# Estimates from a network trained on simulations for materials that may not exist

With ML-r2SCAN+rVV10 and r2SCAN, we obtain for tetragonal CdBi2 [I4_122] a maximum TSM electromechanical coupling k² of 0.1 %.

With ML-r²SCAN, we obtain for monoclinic Bi10Te5Se4S6 [Cm] a maximum TSM electromechanical coupling k² of 0.4 %.

Calculations on tetragonal CdSc2O4 [P4_122] with ML-r²SCAN yield a maximum TSM electromechanical coupling k² of 0.0 %.

Calculations on trigonal NiZn4O5 [P3m1] with ML-r²SCAN yield a maximum TSM electromechanical coupling k² of 13.4 %.

With ML-r2SCAN+rVV10 and r2SCAN, we obtain for tetragonal Sr4PbSe5 [I4] a maximum TSM electromechanical coupling k² of 0.7 %.

With ML-r2SCAN+U and HSE06, we obtain for rhombohedral Mn3Al7O13H [R3c] a maximum TSM electromechanical coupling k² of 0.5 %.

Calculations on monoclinic ZnZrSi2O7 [C2] with ML-r²SCAN yield a maximum TSM electromechanical coupling k² of 9.4 %.

With ML-r²SCAN, we obtain for CuHg2ScS4 [I-4] a maximum TSM electromechanical coupling k² of 4.9 %.

Calculations on hexagonal La3CsSnTe7 [P6_3] with ML-r²SCAN yield a maximum TSM electromechanical coupling k² of 8.3 %.

With ML-r²SCAN, we obtain for orthorhombic (H3O)LiSO4 [Pna2_1] a maximum TSM electromechanical coupling k² of 1.8 %.

With ML-r2SCAN+U, we obtain for orthorhombic In3CoO7 [Ama2] a maximum TSM electromechanical coupling k² of 4.2 %.

With ML-r²SCAN, we obtain for orthorhombic Rb2VAg7Sn3Te11Se2 [Fdd2] a maximum TSM electromechanical coupling k² of 1.5 %.

With ML-r²SCAN, we obtain for TaOF3 [P212121] a maximum TSM electromechanical coupling k² of 2.4 %.

Calculations on monoclinic Ac11Sm5O24 [C2] with ML-r²SCAN yield a maximum TSM electromechanical coupling k² of 0.1 %.

Calculations on BaSnGe3O9 [P-6c2] with ML-r²SCAN yield a maximum TSM electromechanical coupling k² of 0.1 %.

Calculations on rhombohedral BiMg2AlO6 [R3] with ML-r²SCAN yield a maximum TSM electromechanical coupling k² of 0.8 %.

With ML-r²SCAN, we obtain for trigonal GeC [P3m1] a maximum TSM electromechanical coupling k² of 0.1 %.

With ML-r²SCAN, we obtain for orthorhombic PbAs2Rh2O9 [Cmc2_1] a maximum TSM electromechanical coupling k² of 5.5 %.

Calculations on monoclinic Mg2CaSe3 [Cc] with ML-r2SCAN+rVV10 and r2SCAN yield a maximum TSM electromechanical coupling k² of 9.8 %.

Calculations on monoclinic ScAgSeO [P2_1] with ML-r²SCAN yield a maximum TSM electromechanical coupling k² of 2.9 %.

Calculations on tetragonal Cu2BeSiTe4 [I-42m] with ML-r2SCAN+rVV10 and r2SCAN yield a maximum TSM electromechanical coupling k² of 0.4 %.

With ML-r²SCAN, we obtain for hexagonal LaSeF [P-6m2] a maximum TSM electromechanical coupling k² of 11.4 %.

Calculations on MnAlZnAgS4 [Cm] with ML-r²SCAN yield a maximum TSM electromechanical coupling k² of 2.3 %.

With ML-r²SCAN, we obtain for BaCaMgSi2O7 [P21] a maximum TSM electromechanical coupling k² of 1.8 %.

Calculations on monoclinic K9NbCo2Sn8Te4 [Pm] with ML-r²SCAN yield a maximum TSM electromechanical coupling k² of 1.1 %.

Calculations on BSeF [R3m] with ML-r2SCAN+rVV10 and r2SCAN yield a maximum TSM electromechanical coupling k² of 8.8 %.

With ML-r2SCAN+rVV10 and r2SCAN, we obtain for rhombohedral MoF2 [R3m] a maximum TSM electromechanical coupling k² of 5.1 %.

With ML-r²SCAN, we obtain for tetragonal AgBa2AlS4 [I-42m] a maximum TSM electromechanical coupling k² of 4.0 %.

Calculations on tetragonal MgBi2O4 [P4_122] with ML-r²SCAN yield a maximum TSM electromechanical coupling k² of 0.3 %.

With ML-r2SCAN+rVV10 and r2SCAN, we obtain for hexagonal SrAgAs [P-6m2] a maximum TSM electromechanical coupling k² of 0.3 %.

With ML-r²SCAN, we obtain for Rb3CaY3Te7 [R3m] a maximum TSM electromechanical coupling k² of 0.3 %.